Learned estimates of DFT results for possibly hypothetical materials (not first-principles results)

We ran ML-r2SCAN+rVV10 with HSE06 band edges on Fm-3m RbBr(110) on F-43m ZnS(100) and found that its valence band offset ΔEv (positive if lower in the substrate) is -1.37 eV.
We ran ML-r2SCAN+rVV10 with HSE06 band edges on Fm-3m Ag(110) on P-43m Cu3NbSe4(110) (remark: this method failed a lab check) and found that its electron injection barrier is 0.88 eV.
When the cubic NiAl(110)/rhombohedral Sb₂Te₃(0001) interface is calculated with ML-r2SCAN+rVV10 with HSE06 band edges (remark: this method failed a lab check), the electron injection barrier is -0.19 eV.
When amorphous SiO₂/HfO₂ with a mixed-oxide dipole layer (75% Ra, 25% Ge) is calculated with ML-DFT (r2SCAN) (remark: a learned potential made the glass; this method failed a lab check; the HfO2 is largely crystalline), the change in threshold voltage is -1.008 V.